A fitted model's guesses (not simulated directly)

ML-r2SCANh run on La3P2F3 (space group C2/m) (remark: without LO-TO splitting) finished: highest phonon wavenumber at q = 0 (without LO–TO splitting) = 370 cm-1
ML-DFT-r2SCAN run on Y6BeAlGe3S15 (space group P3) (remark: without LO-TO splitting) finished: highest phonon wavenumber at q = 0 (without LO–TO splitting) = 493 cm-1
ML-DFT-r2SCAN run on Zn12MoS3O24 (space group C2/m) (remark: without LO-TO splitting) finished: highest phonon wavenumber at q = 0 (without LO–TO splitting) = 1056 cm-1
ML-DFT-r2SCAN run on BaMg2Pd (space group Cmcm) (remark: without LO-TO splitting) finished: highest phonon wavenumber at q = 0 (without LO–TO splitting) = 242 cm-1
ML-DFT-r2SCAN run on YLi3Sc2Se6 (space group P-3m1) (remark: without LO-TO splitting) finished: highest phonon wavenumber at q = 0 (without LO–TO splitting) = 330 cm-1
ML-r2SCAN+rVV10 run on ordered Mg0.5Zn0.5Se (space group Pmc21) (remark: without LO-TO splitting) finished: highest phonon wavenumber at q = 0 (without LO–TO splitting) = 304 cm-1
ML-DFT-r2SCAN run on Fe7Ir (space group Im-3m) (remark: without LO-TO splitting) finished: highest phonon wavenumber at q = 0 (without LO–TO splitting) = 305 cm-1
ML-DFT-r2SCAN run on CdBeS2 (space group I-42d) (remark: without LO-TO splitting) finished: highest phonon wavenumber at q = 0 (without LO–TO splitting) = 535 cm-1
ML-r2SCAN+rVV10 run on ordered KSi1.5Ge0.5P3 (space group P1) (remark: without LO-TO splitting) finished: highest phonon wavenumber at q = 0 (without LO–TO splitting) = 521 cm-1
ML-r2SCAN+U run on SrSnTa2O8 (space group P-421m) (remark: without LO-TO splitting) finished: highest phonon wavenumber at q = 0 (without LO–TO splitting) = 875 cm-1
ML-DFT-r2SCAN run on YPd2In2 (space group I4/mmm) (remark: without LO-TO splitting) finished: highest phonon wavenumber at q = 0 (without LO–TO splitting) = 191 cm-1
ML-DFT-r2SCAN run on AgGa4Se7 (space group Pmn21) (remark: without LO-TO splitting) finished: highest phonon wavenumber at q = 0 (without LO–TO splitting) = 275 cm-1
ML-DFT-r2SCAN run on Al5GaFe2Si4RuW2 (space group R3m) (remark: without LO-TO splitting) finished: highest phonon wavenumber at q = 0 (without LO–TO splitting) = 468 cm-1
ML-r2SCAN+U run on Ba3CaMgO5 (space group P4/nmm) (remark: without LO-TO splitting) finished: highest phonon wavenumber at q = 0 (without LO–TO splitting) = 596 cm-1
ML-r2SCAN+rVV10 run on Cu2SiO4 (space group Fddd) (remark: without LO-TO splitting) finished: highest phonon wavenumber at q = 0 (without LO–TO splitting) = 965 cm-1
ML-r2SCAN+rVV10 run on Ba3TeSe2 (space group Immm) (remark: without LO-TO splitting) finished: highest phonon wavenumber at q = 0 (without LO–TO splitting) = 131 cm-1
ML-r2SCAN+rVV10 run on InAsSe3 (space group P21/m) (remark: without LO-TO splitting) finished: highest phonon wavenumber at q = 0 (without LO–TO splitting) = 246 cm-1
ML-DFT-r2SCAN run on LiAl3H2O6 (space group P21) (remark: without LO-TO splitting) finished: highest phonon wavenumber at q = 0 (without LO–TO splitting) = 2504 cm-1
ML-DFT-r2SCAN run on HfZnTbO (space group P4/nmm) (remark: without LO-TO splitting) finished: highest phonon wavenumber at q = 0 (without LO–TO splitting) = 435 cm-1
ML-r2SCAN+U run on KMo2O6 (space group C2/m) (remark: without LO-TO splitting) finished: highest phonon wavenumber at q = 0 (without LO–TO splitting) = 877 cm-1
ML-DFT-r2SCAN run on Lu2CuO4 (space group I4/mmm) (remark: without LO-TO splitting) finished: highest phonon wavenumber at q = 0 (without LO–TO splitting) = 608 cm-1
ML-r2SCAN+rVV10 run on Ca2SiSe4 (space group P21/m) (remark: without LO-TO splitting) finished: highest phonon wavenumber at q = 0 (without LO–TO splitting) = 454 cm-1
ML-r2SCAN+rVV10 run on Cs2CuTaSe4 (space group P2/c) (remark: without LO-TO splitting) finished: highest phonon wavenumber at q = 0 (without LO–TO splitting) = 297 cm-1
ML-r2SCAN+U run on Mg3V5O4(BO3)4 (space group P1) (remark: without LO-TO splitting) finished: highest phonon wavenumber at q = 0 (without LO–TO splitting) = 1352 cm-1
ML-r2SCAN+rVV10 run on Na2LiCa3Y3Se9 (space group P21/m) (remark: without LO-TO splitting) finished: highest phonon wavenumber at q = 0 (without LO–TO splitting) = 273 cm-1
ML-r2SCAN+U run on NiTi4(PO4)6 (space group R-3) (remark: without LO-TO splitting) finished: highest phonon wavenumber at q = 0 (without LO–TO splitting) = 1249 cm-1
ML-r2SCAN+rVV10 run on PtP2S6 (space group C2) (remark: without LO-TO splitting) finished: highest phonon wavenumber at q = 0 (without LO–TO splitting) = 598 cm-1
ML-DFT-r2SCAN run on Mg3Cu5Si4As6O31 (space group C2/m) (remark: without LO-TO splitting) finished: highest phonon wavenumber at q = 0 (without LO–TO splitting) = 1021 cm-1
ML-DFT-r2SCAN run on Zn2AlP3O8 (space group R-3m) (remark: without LO-TO splitting) finished: highest phonon wavenumber at q = 0 (without LO–TO splitting) = 1030 cm-1
ML-r2SCAN+U run on FeAlGe2O7 (space group P-62m) (remark: without LO-TO splitting) finished: highest phonon wavenumber at q = 0 (without LO–TO splitting) = 954 cm-1
ML-DFT-r2SCAN run on ordered Ca4Te0.875Se0.125N2 (space group Im-3m) (remark: without LO-TO splitting) finished: highest phonon wavenumber at q = 0 (without LO–TO splitting) = 538 cm-1
ML-DFT-r2SCAN run on La4ZrCu2Ag2S10 (space group P-31m) (remark: without LO-TO splitting) finished: highest phonon wavenumber at q = 0 (without LO–TO splitting) = 335 cm-1